Estimated by a model fitted to DFT

formula; method; remark; work of separation W_sep [J/m^2]
C49 ZrSi₂ (010) on rhombohedral CaCO₃ (101̄4); estimated r2SCAN+rVV10; this method failed a lab check: work of separation; 0.99
fcc Au (100) on cubic RuAl (110); estimated r2SCAN+rVV10; -; 3.48
WC-type ZrTe (112̄0) on orthorhombic YF₃ (101); estimated r2SCAN+rVV10; this method failed a lab check: work of separation; 0.61
I41/amd MoB(001) on Fm-3m TaN(100); estimated r2SCAN+rVV10; -; 4.56